According to ML-r²SCAN, CoSi on AlGaSb2(001) has an interface energy of 1.51 J/m².

At the ML-r2SCAN+rVV10 level, the neutral Ag vacancy in SnAgGa₅ZnSe₁₀ (space group P1̄) (Ag-rich) shows a formation energy of 0.55 eV.

At the ML-HSE06+SOC level, Mg0.1875Zn0.8125O/In0.1875Al0.375Ga0.4375N on AlN(0001) (remark: this method failed a lab check) shows an electron barrier from the first layer into the second of -0.02 eV.

At the ML-r2SCAN, quasi-harmonic to first order level, YReFe (space group Imma) shows a mean linear thermal expansion at 300 K by r2SCAN of 8.1 10⁻⁶/K.